Predictions of a model fitted to DFT.

ML-r2SCAN+rVV10 run on F-43m LiAlSi(100) on Pa-3 CuS2(110) (remark: this method failed a lab check) finished: work of separation = 2.23 J/m²
ML-r2SCAN+rVV10 run on YNiBi(100) (F-43m) with a NdMg2(110) (Fd-3m) overlayer (remark: this method failed a lab check) finished: work of separation = 1.96 J/m²
ML-r2SCAN+rVV10 run on Ca4P2O(001) (I4/mmm) with a LaAlO3(110) (Pm-3m) overlayer (remark: this method failed a lab check) finished: work of separation = 0.89 J/m²
ML-r2SCAN+rVV10 run on LuNbO4(010) (C2/c) with a SrZnF4(001) (I41/a) overlayer (remark: this method failed a lab check) finished: work of separation = 1.37 J/m²
ML-r2SCAN+rVV10 run on PbTiO3(100) (P4mm) with an AlTi4N3(0001) (P63/mmc) overlayer (remark: this method failed a lab check) finished: work of separation = 3.19 J/m²
ML-r2SCAN+rVV10 run on C2/c LiTa3O8(110) on Cmc21 BaZnF4(010) (remark: this method failed a lab check) finished: work of separation = 0.65 J/m²
ML-r2SCAN+rVV10 run on CaGeN2(001) (I-42d) with a SnF3(100) (Fm-3m) overlayer (remark: this method failed a lab check) finished: work of separation = 1.77 J/m²
ML-r2SCAN+rVV10 run on LaOF(101) (P4/nmm) with a SnS2(0001) (P-3m1) overlayer, fit 2 (remark: this method failed a lab check) finished: work of separation = 0.32 J/m²
ML-r2SCAN+rVV10 run on Ta5Si3(101) (I4/mcm) with a LiGa(110) (Fd-3m) overlayer (remark: this method failed a lab check) finished: work of separation = 2.67 J/m²
ML-r2SCAN+rVV10 run on BaB2O4(11-20) (R3c) with a ZrS2(0001) (P-3m1) overlayer (remark: this method failed a lab check) finished: work of separation = 0.39 J/m²
ML-r2SCAN+rVV10 run on P63/mmc Hf3Al3C5(0001) on P63/mmc MoTe2(0001) (remark: this method failed a lab check) finished: work of separation = 1.13 J/m²
ML-r2SCAN+rVV10 run on R-3c GaF3(01-12) on Pmn21 AgCd2GaS4(110) (remark: this method failed a lab check) finished: work of separation = 0.60 J/m²
ML-r2SCAN+rVV10 run on Cu2ZnSiS4(010) (Pmn21) with a ZnO(10-10) (P63mc) overlayer (remark: this method failed a lab check) finished: work of separation = 0.80 J/m²
ML-r2SCAN+rVV10 run on W(110) (Im-3m) with a CaMg2Sb2(0001) (P-3m1) overlayer (remark: this method failed a lab check) finished: work of separation = 2.03 J/m²
ML-r2SCAN+rVV10 run on CaS(100) (Fm-3m) with a Cs(111) (Im-3m) overlayer (remark: this method failed a lab check) finished: work of separation = 0.21 J/m²
ML-r2SCAN+rVV10 run on IrSi(101) (Pnma) with a Nb4AlC3(0001) (P63/mmc) overlayer (remark: this method failed a lab check) finished: work of separation = 4.63 J/m²
ML-r2SCAN+rVV10 run on GaN(0001)A (P63mc) with a ZrN(100) (Fm-3m) overlayer (remark: this method failed a lab check) finished: work of separation = 2.97 J/m²
ML-r2SCAN+rVV10 run on CuAlS2(101) (I-42d) with a Si(110) (Fd-3m) overlayer (remark: this method failed a lab check) finished: work of separation = 1.44 J/m²
ML-r2SCAN+rVV10 run on MgAl2O4(100) (Fd-3m) with a ZrN(100) (Fm-3m) overlayer, fit 4 (remark: this method failed a lab check) finished: work of separation = 2.17 J/m²
ML-r2SCAN+rVV10 run on Pnma SrZnO2(001) on I-42m Zr3GeO8(001) (remark: this method failed a lab check) finished: work of separation = 2.12 J/m²
ML-r2SCAN+rVV10 run on Fm-3m Ag(111) on P63/mmc Hf2S(10-10), fit 2 (remark: this method failed a lab check) finished: work of separation = 1.99 J/m²
ML-r2SCAN+rVV10 run on Ge2Sb2Te5(0001) (P-3m1) with a Co2FeSi(110) (Fm-3m) overlayer (remark: this method failed a lab check) finished: work of separation = 1.23 J/m²
ML-r2SCAN+rVV10 run on Si(100) (Fd-3m) with a SrF2(110) (Fm-3m) overlayer (remark: this method failed a lab check) finished: work of separation = 0.65 J/m²
ML-r2SCAN+rVV10 run on Er(0001) (P63/mmc) with an InOF(101) (Fddd) overlayer, fit 3 (remark: this method failed a lab check) finished: work of separation = 4.44 J/m²